Formula, Space group, System, Functional, Remark, Result
Fe3Si, "I-4, tetragonal", -, ML-DFT (r2SCAN), -, largest phonon DOS gap 24 cm^-1
ZnHg2Bi3SbS9, "Pmc2_1, orthorhombic", T = 300 K, ML-r²SCAN+rVV10, -, ω at 90% κph accumulation 118 cm^-1
CsSiTe2, "I-42m, tetragonal", "silicon-on-cesium antisite defect, at the chemical potential limit most favorable to the defect", ML-r²SCAN+rVV10 with HSE06 band edges, further charges may be stable, defect formation energy at the valence band maximum (q = +2) 1.29 eV
Nb4BC3, "Cmcm, orthorhombic", -, ML-r²SCAN+rVV10, -, average volume per atom 11.4 A^3/atom